Estimates, from a fitted model

For each compound: ML-estimated formation enthalpy [eV per atom]; ML-estimated highest phonon frequency [cm-1]; ML-estimated volume per atom [Å³]; ML-estimated Debye temperature [K]
caesium tetrachloroaurate (CsAuCl₄) | -1.09 370 31.0 111
SrSN4 | -0.41 1700 15.80 339
Zr0.6Ti0.4S3 | -1.47 560 19.53 312
HfAs₃ | -0.65 240 19.07 320
BiZnPO | -0.76 580 19.17 205
thallic bromide (TlBr₃) | -0.58 220 33.8 104
Cs₅I₃O₆F₈ | -1.83 740 21.5 152
Te₃O₄ | -0.98 660 16.76 232
RuS₃O₁₁ | -1.29 1400 13.08 313
AlOF [R-3m] | -3.73 770 9.59 824
hexagonal BaZr₂Si [P6₃/mmc, no. 194] | -0.48 320 26.9 223
SrCe₀.₉₄Lu₀.₀₆O₂.₉₇₅ | -3.54 610 15.61 401
Ca3GaN3 [Cmcm] | -0.94 680 16.15 474
rhombohedral Cs₂Mn₃ [R32, no. 155] | 0.08 240 36.1 125
SbSeAs | -0.14 230 25.4 218
ScRh5 | -0.33 270 15.10 407